Surrogate-model predictions

Ca on C's site next to interstitial Cl in 4H-SiC was studied in ML-estimated HSE06, where its defect-pair binding energy for Ca_C(-1) + Cl_i(+1) → Ca_C–Cl_i(0) equals 1.74 eV. Interstitial oxygen beside a Li_Hf substitution in monoclinic HfO2 was studied in estimated HSE06, where its binding energy for Li_Hf(-3) + O_i(-2) → Li_Hf–O_i(-5) equals -0.7 eV. Within ML-HSE06, the Ni interstitial next to In occupying one Al site in alpha-Al2O3 (R-3c) is found to have a complex binding energy for total charge -2 of 1.09 eV. Within surrogate HSE06, Ca on Ga's site next to Re on Ga's site in wurtzite GaN is found to have a binding energy at E_F = mid-gap of 1.17 eV.